Machine-learning estimates, not calculations

With ML-HSE06, we obtain for the Cr_i defect adjacent to Ba at a site normally held by Zr in baddeleyite (ZrO2) (remark: shallow levels aren't counted) a transition level for 0/-1 relative to the VBM of 3.21 eV. Calculations on a nearest-neighbor pair of interstitial iron and a Mg_B substitution in bulk hexagonal BN with estimated HSE06 (remark: shallow levels aren't counted) yield an energy of the 0/-1 transition above the valence band top of 4.62 eV. Calculations on C on the Si site paired with an extra, interstitial Cu atom in 3C-SiC with estimated HSE06 yield a binding energy when E_F lies at the conduction band's bottom of 0.73 eV. With ML-predicted HSE06, we obtain for the Al_Hf-Cu_i pair in monoclinic HfO2 a binding energy for Al_Hf(-1) + Cu_i(+1) → Al_Hf–Cu_i(0) of 1.07 eV. With ML-estimated HSE06, we obtain for Be in place of one Hf atom paired with a Sc_Hf substitution in HfSiO4 (I41/amd) a binding energy (positive if they attract) (Fermi level at the conduction band's bottom) of -0.54 eV. Calculations on the Cl_Ge-V_Ge pair in germanium with estimated HSE06 (remark: shallow levels aren't counted) yield a ε(+1/0) referenced to the valence band edge of 0.13 eV. With ML-HSE06, we obtain for interstitial Cr next to interstitial F in rock-salt MgO a binding energy of the pair in charge state +2 of 1.74 eV. Calculations on the complex formed by a substitutional sulfur atom and the vanadium interstitial in Si with ML-predicted HSE06 yield a pairing energy for neutral defects (energy released on pairing) of 1.65 eV. With ML-HSE06, we obtain for a nearest-neighbor pair of a K_i interstitial and a Fe interstitial in alpha-Al2O3 (R-3c) a binding energy of the neutral pair of 0.74 eV. Calculations on the Mn_Al-Ti_Al pair in wurtzite AlN with ML-HSE06 yield a binding energy in the neutral charge state of 2.04 eV. Calculations on the interstitial Si atom [+2] in TiO2 (P42/mnm) (rutile) with ML-HSE06 yield a kinetic barrier to long-range diffusion of 1.05 eV. With ML-predicted HSE06, we obtain for Y on Hf's site next to interstitial Na in Hf0.5Zr0.5O2 in hafnia's polar orthorhombic form, with Hf and Zr in alternate (001) planes a binding energy (attraction positive) for Y_Hf(0) + Na_i(+1) → Y_Hf–Na_i(+1) of 0.1 eV. With ML-HSE06, we obtain for the Be_Mo-Cl_S complex in molybdenite (MoS2) (P63/mmc) a charge-neutral pair binding energy of 1.96 eV. With surrogate HSE06, we obtain for tin in place of one gallium atom next to yttrium at a gallium site in zinc-blende GaAs an energy released by the reaction Sn_Ga(+1) + Y_Ga(0) → Sn_Ga–Y_Ga(+1) of -0.01 eV. With surrogate r2SCAN, we obtain for cobalt migration by the interstitial mechanism in SiGe (F-43m) (ordered zinc-blende, charge 0) a migration energy of 0.43 eV. Calculations on the Co interstitial carrying total charge +1 in CdTe (zinc-blende) with ML-estimated r2SCAN yield a migration barrier of 0.43 eV.